Formula	Space group	Functional	Ionization potential (IP) [eV]
(11-20)-oriented CuBe3AlO5 surface	P3m1, No. 156	ML-r²SCAN	4.50